Learned estimates of DFT results.

Sn8TeW7O40 (C2) by ML-DFT (r2SCAN) => hole mass 7.8 m_e
CuSrLiO2 (Pbcn) by ML-DFT (r2SCAN) => shear modulus 39.0 GPa